A fitted model's guesses for known or invented materials (not calculations).

Formula & Symmetry & System & Theory & Remark & Result \\
\hline
amorphous Ge$_{0.42}$Se$_{0.58}$ & - & - & an ML model of a learned potential & - & ρ$_{mass}$ 4.47 g/cm3 \\
ML GaS contacted by Tl(0001) & - & - & ML-r2SCAN+rVV10 with HSE06 band edges & this method failed a lab check & n-type Schottky barrier 0.32 eV \\
Mg4HfTi3Si4O20 & P-1 & (120) surface & ML-r2SCAN & - & ionization potential (IP) 7.20 eV \\
orthorhombic Ca$_{3}$Si$_{6}$Sn$_{5}$Pt$_{7}$ & Cmcm & (130) surface plane & ML-r2SCAN+rVV10 & - & surface energy per unit area 1.21 J/m2 \\